Surrogate-model predictions

formula, functional, remark, W_sep [J/m²]
F4̄3m boron nitride (111)B/R3̄ zinc metatitanate (0001) interface, ML-estimated r2SCAN+rVV10, -, 3.02
P6₃/mmc copper(II) sulfide (0001)/Cmcm CaPtO₃(010) interface, ML-estimated r2SCAN+rVV10, this method failed a lab check: work of separation, 2.04